Values estimated by a neural network (not calculations).

Crystal & Method & Unrelaxed work of adhesion [J/m²] \\
\hline
1L SnSe contacted by Ti$_3$C$_2$Cl$_2$ & ML-r2SCAN+rVV10 & 0.28 \\